Estimates for ideal, clean interfaces

At the ML-estimated r2SCAN+rVV10 level, the Ta(110)/PdSb2(111) interface shows a W_sep of 3.15 J/m².
According to ML-estimated r2SCAN+rVV10, the V(100)/YZn(100) interface has a W_sep of 3.26 J/m².
According to ML-estimated r2SCAN+rVV10, the In(001)/Ta2AlC(0001) interface has a W_sep of 3.05 J/m².
According to ML-estimated r2SCAN+rVV10, the AlB2-type YSi2(11-20)/trigonal La2O3(0001) interface (remark: this method failed a lab check: work of separation) has a W_sep of 1.28 J/m².
At the ML-estimated r2SCAN+rVV10 level, Ce(111) on YB2(10−11) (aluminium diboride structure) (remark: this method has passed no lab check, and failed one on pairs that react) shows a W_sep of 2.44 J/m².
At the ML-estimated r2SCAN+rVV10 level, Co(0001) on Mo-ended Mo3Si(001) (A15 structure) (remark: this method has passed no lab check, and failed one on pairs that react) shows a W_sep of 3.86 J/m².
According to ML-estimated r2SCAN+rVV10, the WB2(0001)/hexagonal CdS(0001)A interface (remark: this method failed a lab check: work of separation) has a W_sep of 3.37 J/m².
According to ML-estimated r2SCAN+rVV10, the CaCrO4(100)/HgCdTe2(100) [zincblende (110)] interface has a W_sep of 0.49 J/m².
According to ML-estimated r2SCAN+rVV10, Ce(111) on ZrN(110) (remark: this method has passed no lab check, and failed one on pairs that react) has a W_sep of 3.3 J/m².
At the ML-estimated r2SCAN+rVV10 level, the Ni2In3(10-10)/Au(111) interface shows a W_sep of 2.31 J/m².
At the ML-estimated r2SCAN+rVV10 level, Pm-3m CoAl(110) on Ibam SiSe2(110) (remark: this method failed a lab check: work of separation) shows a W_sep of 0.46 J/m².
According to ML-estimated r2SCAN+rVV10, the HfB2(10-11)/ZrN(100) interface has a W_sep of 2.36 J/m².
At the ML-estimated r2SCAN+rVV10 level, the Tl2PtCl6(111)/SrGa2Te4(010) interface shows a W_sep of 0.49 J/m².
At the ML-estimated r2SCAN+rVV10 level, the AlInAs2(112) [zincblende (110)]/PbS(110) interface shows a W_sep of 1.04 J/m².
At the ML-estimated r2SCAN+rVV10 level, the HfSiS(001)/CuSe2(101) interface shows a W_sep of 0.3 J/m².
According to ML-estimated r2SCAN+rVV10, the GeS(100)/NaI(100) interface has a W_sep of 0.26 J/m².
At the ML-estimated r2SCAN+rVV10 level, Ir(111) on Hf-terminated HfB2(0001) (remark: this method has passed no lab check, and failed one on pairs that react) shows a W_sep of 6.21 J/m².
At the ML-estimated r2SCAN+rVV10 level, the Gd2BiO2(101)/Y2BiO2(103) interface shows a W_sep of 1.09 J/m².
According to ML-estimated r2SCAN+rVV10, P6/mmm YCu5(11-21) on C2/m Sc2Si2O7(110) (remark: this method failed a lab check: work of separation) has a W_sep of 1.08 J/m².
According to ML-estimated r2SCAN+rVV10, Ta(110) on polar orthorhombic hafnia-structured HfO2(100) (remark: this method failed a lab check: a work of adhesion's change between two substrates) has a W_sep of 2.53 J/m².
According to ML-estimated r2SCAN+rVV10, the Zr5Te4(100)/Ti(10-11) interface has a W_sep of 1.85 J/m².
At the ML-estimated r2SCAN+rVV10 level, the Ti2N(110)/Ir4Si5(100) interface shows a W_sep of 4.31 J/m².
At the ML-estimated r2SCAN+rVV10 level, the CoSi2(110)/Fe(100) interface shows a W_sep of 4.16 J/m².
According to ML-estimated r2SCAN+rVV10, the trigonal La2O3(0001)/GeSb2Te4(0001) interface has a W_sep of 0.28 J/m².
At the ML-estimated r2SCAN+rVV10 level, Fm-3m Pb(111) on Pnma Ni2Si(101) shows a W_sep of 2.09 J/m².
At the ML-estimated r2SCAN+rVV10 level, Hf(0001) on O-terminated PtCoO2(0001) (remark: this method has passed no lab check, and failed one on pairs that react) shows a W_sep of 5.91 J/m².
At the ML-estimated r2SCAN+rVV10 level, the orthorhombic SrZrO3(010)/KMgH3(100) interface shows a W_sep of 0.9 J/m².
At the ML-estimated r2SCAN+rVV10 level, Cmcm Hf3AlN(001) on Fm-3m LaH2(110) shows a W_sep of 1.9 J/m².
According to ML-estimated r2SCAN+rVV10, the RuP2(101)/ZrOS(100) interface has a W_sep of 1.96 J/m².
According to ML-estimated r2SCAN+rVV10, I41/amd ThCl4(101) on Cmcm KCuO2(010) has a W_sep of 0.19 J/m².
According to ML-estimated r2SCAN+rVV10, I41/amd YSi2(001) on Pm-3m Fe4N(110) has a W_sep of 3.73 J/m².
At the ML-estimated r2SCAN+rVV10 level, the Sm(0001)/WC(11-20) interface shows a W_sep of 3.66 J/m².